Approximate values from a learned model for known or invented materials (not first-principles results)

intermetallic Ac2MnAg in Fm-3m by ML-DFT-r2SCAN => abs(P(EF)) 8.2 %
La4Y8Co6Te in P-6 by ML-DFT-r2SCAN => abs(P(EF)) 0.9 %